Rough figures, taken from calculations and perturbed at random.

Q: What is the approximate HSE06 with spin–orbit coupling hole barrier from the first layer into the second for the GaAs/Al₀.₈₇₅Ga₀.₁₂₅P₀.₈₁₂₅Sb₀.₁₈₇₅ heterojunction on a (001) GaAs substrate? A: about 0.5 eV.
For C on O's site next to Mo on In's site in bixbyite In2O3 (Ia-3) (remark: a level of C_O–Mo_In may be missing), the approximate r²SCAN lowest energy found relative to the nearest pair (charge +1, 4.3 Å apart) is about 2.7 eV.
[approximate HSE] The metastable transition level below conduction band (0/-1) for Ti on the Zr site paired with Ca on the Zr site (Ti_Zr–Ca_Zr) in baddeleyite (zirconia) (remark: the host may rearrange around Ca_Zr–Ti_Zr(0)) is 3.51 eV.
Approximate r²SCAN segregation energy (from the interior of GaAs) for the N-for-As or N-for-P substitution at the heterointerface of In₀.₅Ga₀.₅P on (001)-oriented GaAs (0.78×10¹⁴ per cm²): about -0.16 eV.
The shift of the electron barrier for Sb_Si at the a-Ni₀.₅₀Si₀.₅₀/Si contact (plane 3, site 3, 4 Si neighbours, sample 4), according to approximate r²SCAN (VASP, unrelaxed), is -0.75 eV.
Modelling Y on the Hf site paired with a Si antisite on the Hf site (Y_Hf–Si_Hf) in zircon-type hafnium silicate with approximate HSE, one finds that the binding energy (positive if they attract) (between neutral defects) is about 1.14 eV.
In the approximate HSE description of Hf on the Al site paired with C on the O site (Hf_Al–C_O) in α-alumina (R3̄c, No. 167) (remark: C_O–Hf_Al(-3) has rearranged away from the named sites; the host may rearrange around C_O–Hf_Al(-3)), the metastable transition level below conduction band (-2/-3) is 0.2 eV.
Within approximate r²SCAN, the binding energy (positive if they attract) (As_Ga(+1) + Si_Ga(+1) → As_Ga–Si_Ga(+2)) for Si on the Ga site paired with an As antisite on the Ga site (Si_Ga–As_Ga) in cubic gallium arsenide comes to 0.03 eV.
Question: For N migration by the vacancy mechanism in SiO2 (P3221, α-quartz, on O's site, paired with a vacancy of O, charge +1) (remark: r2SCAN's barrier changed by -0.33 eV from the smaller supercell to the larger, so it may not be converged in the cell's size; In r2SCAN a form with the empty site further from the guest, or the host further rearranged, lies up to 1.1 eV below the lowest compact form; The r2SCAN search in 72 sites also met a path whose top is at only about 3.4 eV), what is the top of the highest hop in which the guest moves in approximate HSE? Answer: 3.90 eV.
The approximate HSE result for the binding energy (positive if they attract) (Fermi level at mid-gap) of N on O's site next to Sr on Hf's site in monoclinic HfO2 (P21/c) is -0.62 eV.
The approximate r²SCAN result for the transition level above valence band (0/-1) of a Zn antisite on the Ga site paired with Al on the Ga site (Zn_Ga–Al_Ga) in monoclinic IGZO (InGaZnO₄) (P2/m, No. 10, an ordered alloy) is 0.22 eV.
Approximate r²SCAN transition level above valence band (0/-1) for a vacant Hf site (Va_Hf) in o-hafnium oxide (Pca2₁, No. 29) (remark: v_Hf(0) can rearrange into a lower defect; the host may rearrange around v_Hf(0); the host may rearrange around v_Hf(-1); v_Hf can rearrange into a lower defect): about 1.02 eV.
The approximate HSE value of the metastable transition level below conduction band (+1/0) for a vacant O site paired with In on the Hf site (Va_O–In_Hf) in monoclinic hafnium oxide is about 1.9 eV.
Here the segregation energy (from the interior of Si) for O (interstitial) at the boundary between the Si₀.₅Ge₀.₅ layer and the underlying Si(110) (1.19×10¹⁴ per cm²) (remark: the alloy is an ordered stand-in) is given by approximate HSE as about -0.12 eV.
For a ZrSiS contact to 1L-WSi₂N₄, we find the approximate r²SCAN+rVV10 unrelaxed work of separation to be 0.07 J/m².
Note that the approximate PBE0 metastable transition level above valence band (+1/0) for a vacant O site (Va_O) in rutile germanium dioxide is 3.05 eV.
The approximate r²SCAN number for the unrelaxed work of separation of largely disordered Sr3Ir on amorphous Al2O3 with 2 O/nm² between them (remark: a learned potential made the glass) is about 3.64 J/m².
